TbPtBi in F-43m
functional: ML-DFT (r2SCAN)
reflectivity at 550 nm: 50.4 %